Surrogate-model predictions for real and hypothetical materials.

| formula | theory | remark | result |
|---|---|---|---|
| rock-salt NiO(100) deposited on hexagonal MoTe2(0001) | ML-r²SCAN+rVV10 with HSE06 band edges | - | valence band step from MoTe2 to NiO -0.7 eV |
| C-terminated W2C(110)/Au(001) interface | ML-r²SCAN+rVV10 | this method failed a lab check | interface separation energy 2.4 J m⁻² |